Estimates, from a fitted model

For each compound: ML-estimated bandgap [eV]; ML-estimated highest phonon frequency [cm⁻¹]; ML-estimated incompressibility [GPa]; ML-estimated formation enthalpy per atom [eV/atom]; ML-estimated atomic volume Ω [Å³/atom]
ReSb2S7, 1.11 424 26.4 -0.29 23
La5Cu6.33S6.3Se0.7O4, 2.25 504 85 -2.0 17.5
Sm2Se4S11, 1.89 451 22.6 -0.69 24
Yb0.4Lu4.6GaS9, 2.59 376 77 -2.0 22
SnGa4Sr4S12, 3.01 426 41.0 -1.5 24
HgAg2MnSe4, 0.78 238 49.8 -0.31 25
LaGeAuFe2O8, 2.08 808 125 -1.9 13.0
K0.05Rb0.95Be4B3O9, 6.76 1461 55 -2.8 10.8